Surrogate-model predictions

At the ML-estimated HSE06 level, Lu on Hf's site next to interstitial Be in HfO2 (Pca21) (remark: shallow levels aren't counted) shows a transition level above valence band (-1/-3) of 5.58 eV.
At the surrogate HSE06 level, Al(Ti)–La(Ti) in anatase titanium(IV) oxide (I41/amd) (remark: shallow levels aren't counted) shows a transition level above valence band (0/-1) of 1.27 eV.